Estimates for ideal, clean interfaces

TiO(201) [C2/m]/Co₂MnSi(110) [Fm3̄m] by ML-r²SCAN+rVV10 => W_sep 2.89 J/m²
Immm Nb3B4(001) on P-421m BaSe3(001) by ML-r²SCAN+rVV10 (remark: this method failed a lab check: work of separation) => W_sep 2.88 J/m²
ThSiO₄(110) [I4₁/amd]/YVO₄(110) [I4₁/amd] by ML-r²SCAN+rVV10 => W_sep 1.41 J/m²
HfO₂(010) [Pbca]/HfSe₃(001) [P2₁/m] by ML-r²SCAN+rVV10 => W_sep 0.38 J/m²
VNi₃(101) [I4/mmm]/Co₂MnSi(110) [Fm3̄m] by ML-r²SCAN+rVV10 => W_sep 4.66 J/m²
I4/mcm Hf2Si(101) on I4/mcm CoSn2(101) by ML-r²SCAN+rVV10 => W_sep 2.89 J/m²
P6/mmm ZrB2(10-11) on P63/mmc WSe2(0001) by ML-r²SCAN+rVV10 (remark: this method failed a lab check: work of separation) => W_sep 0.81 J/m²
MgB₂(101̄1) [P6/mmm]/HgPo(100) [Fm3̄m] by ML-r²SCAN+rVV10 => W_sep 1.67 J/m²
RuAl(100) [Pm3̄m]/MoTe₂(0001) [P6₃/mmc] by ML-r²SCAN+rVV10 (remark: this method failed a lab check: work of separation) => W_sep 2.15 J/m²
HgPo(110) [Fm3̄m]/SrTiO₃(110) [Pm3̄m] by ML-r²SCAN+rVV10 (remark: this method failed a lab check: work of separation) => W_sep 0.46 J/m²
TlInSe₂(100) [I4/mcm]/Na₂HgO₂(001) [I4/mmm] by ML-r²SCAN+rVV10 => W_sep 0.22 J/m²
P63mc Ru7B3(11-20) on P42/mnm RuO2(100) by ML-r²SCAN+rVV10 => W_sep 3.38 J/m²
Pm-3m YB6(110) on Pnma Cr3C2(101) by ML-r²SCAN+rVV10 => W_sep 4.09 J/m²
Y₂BiO₂(103) [I4/mmm]/WSi₂(110) [I4/mmm] by ML-r²SCAN+rVV10 => W_sep 1.68 J/m²
Mo₃Si(110) [Pm3̄n]/BiInO₃(010) [Pna2₁] by ML-r²SCAN+rVV10 (remark: this method failed a lab check: work of separation) => W_sep 2.67 J/m²
Ca₂Pt₃O₈(0001) [R3̄m]/SnS₂(0001) [P3̄m1] by ML-r²SCAN+rVV10 => W_sep 0.47 J/m²
NiTe₂(0001) [P3̄m1]/Pd(111) [Fm3̄m] by ML-r²SCAN+rVV10 => W_sep 2.29 J/m²
In(001) [I4/mmm]/AgInO₂(011̄2) [R3̄m] by ML-r²SCAN+rVV10 (remark: this method failed a lab check: work of separation) => W_sep 1.07 J/m²
Ti(101̄0) [P6₃/mmc]/NbTe₂(201̄) [C2/m] by ML-r²SCAN+rVV10 => W_sep 2.31 J/m²
HfMo₂(110) [Fd3̄m]/RuTe₂(110) [Pa3̄] by ML-r²SCAN+rVV10 (remark: this method failed a lab check: work of separation) => W_sep 3.4 J/m²
Immm Nb3B4(101) on P42/mnm SnO2(100) by ML-r²SCAN+rVV10 (remark: this method failed a lab check: work of separation) => W_sep 3.3 J/m²
NbIr(110) [P4/mmm]/TaS₂(0001) [P6₃/mmc] by ML-r²SCAN+rVV10 => W_sep 2.64 J/m²
Ru(101̄0) [P6₃/mmc]/TaB(111) [Cmcm] by ML-r²SCAN+rVV10 => W_sep 5.48 J/m²
HgIn(112̄0) [R3̄m]/ZrCoBi(100) [F4̄3m] by ML-r²SCAN+rVV10 (remark: this method failed a lab check: work of separation) => W_sep 1.74 J/m²